Cd₂Ga₂S₃Se [C2], V_Cd defect, at the chemical potential limit most favorable to the defect; ML-r2SCAN with HSE06 band edges (remark: further charges may be stable); defect formation energy with EF halfway between the VBM and CBM 1.15 eV
Cu₂Hf₃Rb₂Se₈ [C2/m], (11-2) surface plane, from the bulk band edges; ML-HSE06; ionization energy 4.89 eV
AgAl₂B₂O₇ [C2]; ML-HSE06; electronic dielectric constant 3.12
ClK₃Se₃ [Amm2]; ML-r2SCAN+rVV10; enthalpy of formation -1.30 eV per atom
Mo3Mn on amorphous SiO2; ML-r2SCAN (remark: a learned potential made the glass; this method failed a lab check); Φm,eff 4.04 eV
amorphous Co₀.₇₄B₀.₂Ta₀.₀₆; ML-r2SCAN (remark: a learned potential made the glass); formation energy relative to the pure elements 0.01 eV per atom
Ba₀.₅Sr₀.₅TiO₃/SrHfO₃ heterostructure grown on GdScO₃(001); an ML model of a dielectric-dependent hybrid + spin-orbit coupling (remark: this method failed a lab check); conduction band step from Ba₀.₅Sr₀.₅TiO₃ to SrHfO₃ 2.27 eV
P4/nmm LaCuOSe(102) on Pm-3m Na3OCl(100); ML-r2SCAN+rVV10 (remark: this method failed a lab check); work of interfacial separation 1.06 J/m^2
Ge₂InNaO₆ pyroxene; ML-r2SCAN (remark: without LO-TO splitting); highest Γ-point phonon frequency 892 cm^-1
Ge₂HfSc [Amm2], (001) surface plane; an ML model of the study of adsorption in HSE06 (starting from r2SCAN's structures); adsorption energy E_ads of CO calculated with the HSE06 hybrid functional -1.43 eV
Nb₅Si₃(110) (I4/mcm)/Li₂ZrF₆(10-11) (P-31m) stack, coincidence cell 4; ML-r2SCAN+rVV10 with HSE06 band edges (remark: this method failed a lab check); n-type Schottky barrier height 1.22 eV
I4/mcm Ta2Si(112) on I-42d ZnSnSb2(110), fit 3; ML-r2SCAN+rVV10 with HSE06 band edges (remark: this method failed a lab check); n-type Schottky barrier height 0.32 eV